# Estimates from a network trained on simulations for known or invented materials (not calculations)

ML-DFT (r2SCAN) run on silver vanadium oxide (Ag2V4O11) (C2/m) finished: width of the largest phonon bandgap = 24 cm-1